Estimates only: a machine-learned model predicted what each named method would give, and no value below is a calculation or measurement. Some random noise has been added.

Turning to Pt(001) deposited over H at 0.64 monolayer coverage on RuO2(100) (rutile structure) (remark: this method has passed no lab check, and failed one on pairs that react), the estimated r2SCAN+rVV10 work of adhesion (energy per area to part the interface into relaxed surfaces, leaving the impurity where the energy is lower) amounts to 1.29 J/m2.
Going by estimated r2SCAN+rVV10, the relaxed adhesion energy (work per area to split the interface, minimized over which surface keeps the impurity) for the Sn(100)/TaN(001) (rock salt structure) boundary decorated with 8.3 Cl atoms per square nanometre (remark: this method has passed no lab check, and failed one on pairs that react) should be about 0.34 J/m².
In estimated r2SCAN, the relaxed separation work associated with Rh(001) in contact with B-ended NbB2(0001) (aluminium diboride structure) across an interface containing B at 9.4 atoms per nm² (remark: not checked against measurements) is about 2.43 J/m2.
In estimated r2SCAN, the relaxed separation work (lower of the values for leaving the impurity on the film or on the substrate) associated with TiSi2(111) (C54 structure) coated with Al(001), with a sheet density of 6.7e14 Si atoms per cm² at the boundary (remark: not checked against measurements) is 1.5 J/m².
For a system consisting of the Rh(001)/anti-rutile-type Ti2N(111) junction incorporating 3.1 atoms/nm² of S (remark: this method has passed no lab check, and failed one on pairs that react), the estimated r2SCAN+rVV10 relaxed adhesion energy (work per area to split the interface, minimized over which surface keeps the impurity) is 2.7 J/m2.
If you need the relaxed adhesion energy (work per area to split the interface, minimized over which surface keeps the impurity) for Nb(110)/N-ended ε-Fe2N-type Ta2N(-12-11) with an amount of O equivalent to 1/2 ML between film and substrate (remark: this method has passed no lab check, and failed one on pairs that react), estimated r2SCAN+rVV10 gives 3.0 J/m2.
With estimated r2SCAN+rVV10, the relaxed adhesion energy (work per area to split the interface, minimized over which surface keeps the impurity) for Sn(100) on SnO2(101) (rutile structure) with an amount of Mg equivalent to 0.42 ML between them (remark: this method failed a lab check: a work of adhesion's change between two substrates) is 0.64 J/m².
